Values estimated by a neural network (not first-principles results)

[ML-HSE06 with spin–orbit coupling] InₓGa₁₋ₓSb (x = 0.0625)/AlₓGa₁₋ₓSb (x = 0.6875) heterostructure on a (001) AlSb substrate (remark: this method failed a lab check): conduction-band offset (Al₀.₆₈₇₅Ga₀.₃₁₂₅Sb minus In₀.₀₆₂₅Ga₀.₉₃₇₅Sb) = 0.60 eV
[ML-r2SCAN+rVV10 with HSE06 band edges] Cd₂MgTe₃ (space group Cc), La replacing Cd, at the allowed chemical potentials that minimize its formation energy (remark: further charges may be stable): energy of defect formation with the Fermi level at the gap centre = 1.26 eV
[ML-r2SCAN+rVV10] 1L ZrSe₂ on a Re(101̄0) electrode: unrelaxed work of separation W_sep = 1.93 J m⁻²
[ML-r2SCAN meta-GGA] In₃Y (space group Cmcm): predicted energy band gap = 0.00 eV
[ML-r2SCAN meta-GGA] GaRb₂Br₄ (space group P2₁/m): G = 4.91 GPa
[ML-r2SCAN meta-GGA] PbGaIO6 (space group P312): B0 = 108 GPa
[ML-r2SCANh] Hf₂PdS₄ (space group P1) (remark: without LO-TO splitting): ω_max(Γ) = 389 1/cm
[ML-r2SCAN meta-GGA] (202̄5)-oriented In₂SrBa₄ surface (space group R3̄m): E_surf = 0.41 J m⁻²
[ML-r2SCAN+rVV10] (111̄)-oriented GeSeS₃ surface (space group C2), from the bulk band edges: ionisation energy = 5.91 eV
[ML-HSE06 with spin–orbit coupling] InₓGa₁₋ₓAs (x = 0.3125)/InₓAl₁₋ₓAs (x = 0.5) heterostructure on a (001) GaAs substrate (remark: this method failed a lab check): valence-band offset (In₀.₃₁₂₅Ga₀.₆₈₇₅As minus In₀.₅Al₀.₅As) = 0.24 eV
[ML-r2SCAN+rVV10] amorphous Ti72Hf28 oxide (remark: a learned potential made the glass): density (d) = 5.61 g/cc
[an ML model of a dielectric-dependent hybrid with spin–orbit coupling] β-AlₓIn₁₋ₓGaO₃ (x = 0.75)/β-Al₀.₅In₀.₂₅Ga₁.₂₅O₃ heterostructure on a (2̄01) β-Al₀.₇₅In₀.₂₅GaO₃ substrate (remark: this method failed a lab check): conduction-band offset (β-Al₀.₅In₀.₂₅Ga₁.₂₅O₃ minus β-Al₀.₇₅In₀.₂₅GaO₃) = -0.24 eV
[ML-r2SCAN meta-GGA] (210)-oriented Ba₄Te₃S surface (space group Pmn2₁): E_surf = 0.34 J m⁻²
[ML-r2SCAN meta-GGA] a-GaSrGeOx (Ga:Sr:Ge = 51:27:22) (remark: a learned potential made the glass): static dielectric constant = 10.7
[ML-r2SCAN+U+rVV10] Cs4MnCl6 (space group R-3c): G = 9.5 GPa
[ML-r2SCAN+rVV10 with HSE06 band edges] AlN(112̄0)/CuPd(110) interface: n-type Schottky barrier = 3.30 eV
[ML-r2SCAN+rVV10] bixbyite-structured In₂O₃(110)/NiAl(110) interface (remark: this method failed a lab check): reversible work per unit area to separate the interface into two free surfaces = 1.86 J m⁻²
[ML-r2SCAN meta-GGA] AuIr₂Ca₆ (space group Immm): predicted energy band gap = 0.00 eV
[ML-HSE06 with spin–orbit coupling] Hg₀.₃₁₂₅Zn₀.₆₈₇₅Se₀.₃₇₅Te₀.₆₂₅/MgS₁₋ₓTeₓ (x = 0.5625) heterostructure on a (110) Al₀.₈₇₅Ga₀.₁₂₅Sb substrate (remark: this method failed a lab check): conduction-band offset (MgS₀.₄₃₇₅Te₀.₅₆₂₅ minus Hg₀.₃₁₂₅Zn₀.₆₈₇₅Se₀.₃₇₅Te₀.₆₂₅) = 1.09 eV
[ML-r2SCAN meta-GGA] GaAg₃Sc₄ (space group Im3̄m): B0 = 90 GPa
[ML-HSE06 with spin–orbit coupling] Si0.25Ge0.6875Sn0.0625/Ge0.96875Sn0.03125 on Ge(001) (remark: this method failed a lab check): valence-band offset (Si₀.₂₅Ge₀.₆₈₇₅Sn₀.₀₆₂₅ minus Ge₀.₉₆₈₇₅Sn₀.₀₃₁₂₅) = -0.16 eV
[ML-DD-RSH-CAM] MoReSe₂S₂ (space group P6̄m2), Nb replacing Re (remark: further charges may be stable): (0/-) acceptor level above the valence band = 0.12 eV
[ML-r2SCAN+rVV10] UAu₂Ba₂Se₄ (space group C2/m): hole mass = 1.53 m₀
[ML-r2SCAN+rVV10] a-SiCaPOx (Si:Ca:P = 51:29:20) (remark: a learned potential made the glass): formation energy per atom = -2.99 eV/atom
[ML-r2SCAN with HSE06 band edges] InScAg₂O₄ (space group P3̄m1), missing Ag atom (remark: further charges may be stable): (0/-) acceptor level above the valence band = 0.15 eV
[ML-r2SCAN+rVV10 with HSE06 band edges] NaInSe₂(101̄1) [R3̄m]/Sr₃Ti₂O₇(001) [I4/mmm] heterostructure: valence-band offset (NaInSe₂ minus Sr₃Ti₂O₇) = -0.15 eV
[an ML model of the study of adsorption in HSE06+D4 (starting from r2SCAN's structures)] (010)-oriented Nb₂Na₂Si₅O₁₃ surface (space group P1̄): ΔE_ads(H₂O) at the HSE06-D4 level = -1.11 eV
[ML-r2SCAN meta-GGA] CaMoO4 (space group I41/a), (105) surface, from the bulk band edges: ionisation energy = 7.82 eV
[ML-HSE06 with spin–orbit coupling] InP/InAs₁₋ₓPₓ (x = 0.25) heterostructure on a (110) CdS₀.₁₂₅Se₀.₈₇₅ substrate (remark: this method failed a lab check): conduction-band offset (InAs₀.₇₅P₀.₂₅ minus InP) = -0.21 eV
[ML-r2SCAN+rVV10] C₄N₄Se (space group P2₁2₁2₁): hole mass = 4.9 m₀
[ML-r2SCAN with HSE06 band edges] Si(001)/LaB₆ interface (remark: this method failed a lab check): n-type Schottky barrier = 0.42 eV
[ML-r2SCAN meta-GGA] Sr3Zr2O7 (space group Cmcm), (011) surface: ionisation energy = 5.01 eV